Machine-learning estimates for known or invented materials.

ML-r2SCAN gives CoPd₃Ge₄ (cobalt palladium germanide) (Pm) an optical reflectivity R at 650 nm of 54 %. ML-r2SCAN gives Pd₅Pb₃ intermetallic (Pmmn) an optical reflectivity R at 650 nm of 62 %. ML-r2SCAN gives Y3Zn3Ge2 (Cmcm) an optical reflectivity R at 650 nm of 49 %. ML-r2SCAN gives Zr₂PtGe (zirconium platinum germanide) (P2₁/m) an optical reflectivity R at 650 nm of 49 %. ML-r2SCAN gives Y2Pd8B (Amm2) an optical reflectivity R at 650 nm of 60 %. ML-r2SCAN predicts that Y5Bi (Cmmm) has an optical reflectivity R at 650 nm of 51 %. ML-r2SCAN gives Ca₆PdGe₂ (calcium palladium germanide) (P6̄2m) an optical reflectivity R at 650 nm of 49 %. ML-r2SCAN+rVV10 gives SrSc₄Y₃Se₈ (strontium scandium yttrium selenide) (R3̄m) an optical reflectivity R at 650 nm of 59 %. ML-r2SCAN predicts that V6CuAl5 (P63/mcm) has an optical reflectivity R at 650 nm of 54 %. ML-r2SCAN gives Ti3MoPt14Au21 (Immm) an optical reflectivity R at 650 nm of 65 %. ML-r2SCAN predicts that Co₈Ni₃Pb₃Pd₉Sb (Amm2) has an optical reflectivity R at 650 nm of 64 %. ML-r2SCAN gives Sc₂TiFe₂Ru intermetallic (P3̄m1) an optical reflectivity R at 650 nm of 55 %. ML-r2SCAN gives SrAl₂SnGe (strontium aluminum tin germanide) (P3m1) an optical reflectivity R at 650 nm of 45 %. ML-r2SCAN+rVV10 gives GdSbP8Pt7 (P6322) an optical reflectivity R at 650 nm of 45 %. ML-r2SCAN gives SrLaAl₂ intermetallic (R3̄m) an optical reflectivity R at 650 nm of 56 %. ML-r2SCAN predicts that BaSr2CaV (P4/mmm) has an optical reflectivity R at 650 nm of 56 %. ML-r2SCAN gives ZrFeMg (P-6m2) an optical reflectivity R at 650 nm of 59 %. ML-r2SCAN predicts that Al₄GdN₂ (I4/mmm) has an optical reflectivity R at 650 nm of 47 %. ML-r2SCAN gives Y₃Ir₂Al₇ intermetallic (R3̄m) an optical reflectivity R at 650 nm of 52 %. ML-r2SCAN gives MnIr₃ intermetallic (Pm3̄m) an optical reflectivity R at 650 nm of 70 %. ML-r2SCAN gives Co2Cu (I4/mmm) an optical reflectivity R at 650 nm of 67 %. ML-r2SCAN predicts that SrPd₄Si₄ (strontium palladium silicide) (I4/m) has an optical reflectivity R at 650 nm of 48 %. ML-r2SCAN predicts that NiAu₂Cu₅ intermetallic (I4/mmm) has an optical reflectivity R at 650 nm of 69 %. ML-r2SCAN predicts that SrIr₂Ga₉ intermetallic (P6/mmm) has an optical reflectivity R at 650 nm of 60 %.